Surrogate-model predictions

Si on Ga's site next to interstitial Ni in beta-Ga2O3 (C2/m) was studied in ML-estimated HSE06, where its binding energy of the complex (positive means attraction) for Si_{Ga}^{•} + Ni_{i}^{••} -> (Si_{Ga}–Ni_{i})^{•••} equals -0.78 eV.